Estimates for ideal, clean interfaces

the ZnO(10−10)–Pb(001) interface was studied in estimated r2SCAN+rVV10 (remark: this method failed a lab check: a work of adhesion's change between two substrates), where its W_sep equals 0.74 J/m^2.